Estimates from a network trained on simulations for materials that may not exist (not simulated directly).

We ran ML-r2SCAN meta-GGA on Ca4Ga3Au (space group P4/mmm, #123) and found that its interband ε2 at 2 eV is 7.6.